| crystal | space group | theory | predicted band-gap energy [eV] |
|---|---|---|---|
| Mg<sub>5</sub>Ge<sub>2</sub>Bi<sub>2</sub> | Cmce, #64 | ML-DFT-r2SCAN | 0.0 |